Rough figures, taken from calculations and perturbed at random.

System: PtTe2 on Mo0.5W0.5Se2 (remark: this method failed a lab check: barrier for holes); functional: approximate r²SCAN+rVV10 with HSE06 band edges; VBM of the bottom layer relative to the top layer: about -0.67 eV.
System: a carbon–titanium defect pair (C_{N}–Ti_{Si}) in β-silicon nitride (P6₃/m, #176); functional: approximate r²SCAN; E_bind ((C_{N}-Ti_{Si})[0] formed from C_{N}[0] + Ti_{Si}[0], energy released on pairing): about -0.42 eV.
For reference, the approximate HSE06 E_bind ((Ga_{Al}-Hf_{Al})[−3] formed from Ga_{Al}[−2] + Hf_{Al}[−1], energy released on pairing) for a gallium–hafnium defect pair (Ga_{Al}–Hf_{Al}) in alpha-aluminium oxide (remark: some electrons of Ga_Al–Hf_Al(-3) may be the host's own; some electrons of Ga_Al(-2) may be the host's own) is 1.2 eV.
The energy change on segregation from the bulk obtained with approximate HSE06 with spin–orbit coupling for the B impurity occupying Si site 1 in atomic plane 1 of an amorphous Ti₀.₅₀(Si,Ge)0.50 contact to Si₀.₅Ge₀.₅ (sample 1, neighbouring atoms: 1 Ti, 1 Ge and 3 Si) is about -0.67 eV.
In the case of a chlorine–vacancy defect pair (Cl_{C}–v_{Si}) in 4H-silicon carbide, the (+1/0) donor level above the valence band from approximate HSE06 is about 1.70 eV.
System: an oxygen–vacancy defect pair (O_{As}–v_{Ga}) in zinc-blende gallium(III) arsenide (F4̄3m, #216) (remark: v_Ga can rearrange into a lower defect); functional: approximate HSE06; E_bind (neutral defects, energy released on pairing): about 2.62 eV.
The approximate r²SCAN+rVV10 with HSE06 band edges result for the CBM of the film relative to the substrate of the Ca₄As₂O (001)/Y₂SiO₅ (101̄) interface is -1.26 eV.
The approximate r²SCAN value of the lowest calculated energy vs. the NN pair (charge +2, separation 4.57 Å) for a fluorine–gallium defect pair (F_{O}–Ga_{Zn}) in wurtzite zinc(II) oxide (P6₃mc, #186) is about -0.69 eV.
